Estimates for ideal, clean interfaces

formula; functional; remark; work of separation [J/m²]
BaTiSi3O9(0001)/rhombohedral MoS2(0001); estimated r2SCAN+rVV10; -; 0.35
Ni3Si(110)/Ni3Se2(10-11); estimated r2SCAN+rVV10; -; 2.51
Zr(10-10)/trigonal SiO2(10-10); estimated r2SCAN+rVV10; this method failed a lab check: work of separation; 3.53
TiAl(101)/Ti6O(10-10); estimated r2SCAN+rVV10; -; 3.5
Sr2Nb5O9(001)/TiAl(110); estimated r2SCAN+rVV10; -; 2.19
Hf3AlN(021)/TlBr(110); estimated r2SCAN+rVV10; this method failed a lab check: work of separation; 1.21
Nb3Si2(110)/MoGe2(001); estimated r2SCAN+rVV10; -; 4.34
P-6m2 MoC(10-10) on Pm-3m TiIr3(110); estimated r2SCAN+rVV10; -; 5.32
As(0001)/Ir(110); estimated r2SCAN+rVV10; -; 2.77
Zr(0001)/HfSiO4(101) interface; estimated r2SCAN+rVV10; this method failed a lab check: a work of adhesion's change between two substrates; 2.17
Yb(100)/HfIr3(100); estimated r2SCAN+rVV10; -; 3.45
P-3m1 Ta2C(0001) on Pnma CaTiO3(100); estimated r2SCAN+rVV10; this method failed a lab check: work of separation; 2.59
HfSi(110)/β-W(100); estimated r2SCAN+rVV10; -; 4.71
Zr9S2(001)/Os(0001); estimated r2SCAN+rVV10; -; 4.67
Rh(100)/Cr5B3(001); estimated r2SCAN+rVV10; -; 6.49
Ti5Se4(100)/Si(110); estimated r2SCAN+rVV10; this method failed a lab check: work of separation; 1.38
CuZn(110)/corundum-type Ga2O3(0001) interface; estimated r2SCAN+rVV10; this method failed a lab check: a work of adhesion's change between two substrates; 1.42
TiTe2(0001)/TaNi3(001); estimated r2SCAN+rVV10; -; 1.63
BaSe3(100)/BaTe(100); estimated r2SCAN+rVV10; -; 0.35
TbHg(111)/Nb2GaC(0001); estimated r2SCAN+rVV10; -; 3.22
hexagonal MoS2(0001)/Rb2Se(110); estimated r2SCAN+rVV10; -; 0.31
P63/mmc Nb4AlC3(0001) on Fddd TiGe2(111); estimated r2SCAN+rVV10; -; 3.57
CoAl(100)/La2O2S(01-11); estimated r2SCAN+rVV10; this method failed a lab check: work of separation; 2.21
P6/mmm NdGa2(10-12) on Pnma PtSi(100); estimated r2SCAN+rVV10; -; 2.66
Pd(001)/Si-ended Ti3SiC2(0001) interface; estimated r2SCAN+rVV10; this method has passed no lab check, and failed one on pairs that react; 5.12
Ti8C5(01-15)/Na(110); estimated r2SCAN+rVV10; -; 1.14
I4/mmm Y2BiO2(001) on I4/mmm Ca2ZnN2(001); estimated r2SCAN+rVV10; this method failed a lab check: work of separation; 1.2
PbTi3O7(001)/Li3P(0001); estimated r2SCAN+rVV10; -; 1.1
ErMg(110)/CaWO4(001); estimated r2SCAN+rVV10; this method failed a lab check: work of separation; 1.51
RuO2(100)/ZrSi2(001); estimated r2SCAN+rVV10; -; 3.65
Pt(111)/LaPO4(010) interface; estimated r2SCAN+rVV10; this method failed a lab check: a work of adhesion's change between two substrates; 0.7
cubic NbN(100)/Cu3Au(111); estimated r2SCAN+rVV10; -; 1.98